Compound; Space group; Method; Direct absorption coefficient at 589 nm [per μm]
trigonal Au5CdO10Yb; P321; ML-r²SCAN shifted to the HSE06 gap; 0.0
trigonal ordered Cs0.5NaLi0.5RuCl6; P-31c; ML-r²SCAN+rVV10 shifted to the HSE06 gap; 1.8
monoclinic C18H18O6Ga; C2; ML-r²SCAN+rVV10 shifted to the HSE06 gap; 0.0
orthorhombic Cs2HfO3; Cmcm; ML-r²SCAN shifted to the HSE06 gap; 0.0
monoclinic Br5K3Pb; P2_1/c; ML-r²SCAN+rVV10 shifted to the HSE06 gap; 0.0
rhombohedral BiCl6Rb2Tl; R-3; ML-r²SCAN+rVV10 shifted to the HSE06 gap; 0.0
triclinic CoO9P3; P-1; ML-r²SCAN+U shifted to the HSE06 gap; 0.0
C14H18Br2N2; I213; ML-r²SCAN+rVV10 shifted to the HSE06 gap; 0.0
tetragonal F19Ga3Pb5; I4cm; ML-r²SCAN shifted to the HSE06 gap; 0.0
orthorhombic CsP2Si3; Fdd2; ML-r²SCAN+rVV10 shifted to the HSE06 gap; 0.8
tetragonal Co5Hf4Sb5; I-4; ML-r²SCAN shifted to the HSE06 gap; 14.3
orthorhombic Cl4ORu; P2_12_12_1; ML-r²SCAN+rVV10 shifted to the HSE06 gap; 0.1
rhombohedral Ag3Na3P2; R-3m; ML-r²SCAN+rVV10 shifted to the HSE06 gap; 27.8
monoclinic Mg2O12Pr6Zn; C2/m; ML-r²SCAN shifted to the HSE06 gap; 0.0
tetragonal Al2SrTe4; I422; ML-r²SCAN shifted to the HSE06 gap; 0.0
Mg3Te12H11Cl3O10; P-1; ML-r²SCAN+rVV10 shifted to the HSE06 gap; 5.1
tetragonal Cu2O4Po; I4_1/a; ML-r²SCAN+U shifted to the HSE06 gap; 0.0
monoclinic Cl4InSr; C2/c; ML-r²SCAN+rVV10 shifted to the HSE06 gap; 0.0
orthorhombic Br2I6La2O19Th; Pca2_1; ML-r²SCAN shifted to the HSE06 gap; 0.0
monoclinic RbSb; P2_1/c; ML-r²SCAN+rVV10 shifted to the HSE06 gap; 16.1
C20H24F6P6O2S; P-1; ML-r²SCAN+rVV10 shifted to the HSE06 gap; 0.0
C42H24N4; P-1; ML-r²SCAN+rVV10 shifted to the HSE06 gap; 4.5
cubic F3KMn; Pm-3m; ML-r²SCAN+U shifted to the HSE06 gap; 0.0
triclinic C10H12N4O2SZn; P-1; ML-r²SCAN+rVV10 shifted to the HSE06 gap; 0.0
monoclinic C6H5BF2O2; P2_1/c; ML-r²SCAN+rVV10 shifted to the HSE06 gap; 0.0
monoclinic Cl2O4SiSr3; P2_1/c; ML-r²SCAN shifted to the HSE06 gap; 0.0
rhombohedral Ag2Br6KSb; R3; ML-r²SCAN+rVV10 shifted to the HSE06 gap; 0.0
monoclinic Br4Cl2Rb2W; C2/m; ML-r²SCAN+U+rVV10 shifted to the HSE06 gap; 0.4
orthorhombic Ca5La2O8; Immm; ML-r²SCAN shifted to the HSE06 gap; 0.0
cubic F6IrK2; Pm-3m; ML-r²SCAN shifted to the HSE06 gap; 0.1
Sr4SbTe2Br; I4/mmm; ML-r²SCAN+rVV10 shifted to the HSE06 gap; 3.2
RbNpI6; C2/m; ML-r²SCAN+rVV10 shifted to the HSE06 gap; 16.4